Estimated by a model fitted to DFT

MgGeAs2 (110) covered by ThRh3 (110) was studied in estimated r2SCAN+rVV10 (remark: this method failed a lab check: work of separation), where its ideal work of separation equals 3.33 J/m².